Properties predicted by machine learning for materials that may not exist (not first-principles results)

## Ag2InGaSe4 (space group I-4), O on Se's site
ML-r2SCAN+rVV10 with HSE06 band edges results
remark: further charges may be stable
(0/1-) thermodynamic transition level above the valence band edge: 1.44 eV

## KNaLiP7 (space group P-1), Na on K's site
ML-r2SCAN+rVV10 with HSE06 band edges results
remark: further charges may be stable
(0/1-) thermodynamic transition level above the valence band edge: 2.37 eV